* ζ-Fe2N-type W₂C(101) on cotunnite-type BaH₂(001): ML-r2SCAN+rVV10 (remark: this method failed a lab check) work of separation 2.11 J/m^2
* Pnnm CrB4(100) on Fd-3m La2Hf2O7(110): ML-r2SCAN+rVV10 (remark: this method failed a lab check) work of separation 1.54 J/m^2
* tetragonal NbAs(103) on tetragonal Sr₂TiO₄(001): ML-r2SCAN+rVV10 (remark: this method failed a lab check) work of separation 0.67 J/m^2
* cubic Ar(110) on hexagonal MoSe₂(0001): ML-r2SCAN+rVV10 (remark: this method failed a lab check) work of separation 0.12 J/m^2
* rhombohedral Ge₄As₂Te₇(0001) on SiC(100) (F4̄3m), lattice match 2: ML-r2SCAN+rVV10 (remark: this method failed a lab check) work of separation 2.32 J/m^2
* Fm-3m SnF3(111) on R-3m GaGeTe(0001): ML-r2SCAN+rVV10 (remark: this method failed a lab check) work of separation 0.15 J/m^2
* Fm-3m Rh2P(111) on I4/mmm Ca4Sb2O(001): ML-r2SCAN+rVV10 (remark: this method failed a lab check) work of separation 1.52 J/m^2
* tetragonal Hf₂Si(211) on hexagonal NiAs(101̄0): ML-r2SCAN+rVV10 (remark: this method failed a lab check) work of separation 2.83 J/m^2
* hexagonal AlN(0001)A on rhombohedral WS₂(0001): ML-r2SCAN+rVV10 (remark: this method failed a lab check) work of separation 0.65 J/m^2
* orthorhombic BaPd(010) on NaCl-type ThSe(100): ML-r2SCAN+rVV10 (remark: this method failed a lab check) work of separation 0.71 J/m^2
* chalcopyrite CaGeN₂(100) on monoclinic TiS₃(101): ML-r2SCAN+rVV10 (remark: this method failed a lab check) work of separation 1.18 J/m^2
* cubic ZnS(110) on tetragonal ZnF₂(100): ML-r2SCAN+rVV10 (remark: this method failed a lab check) work of separation 0.64 J/m^2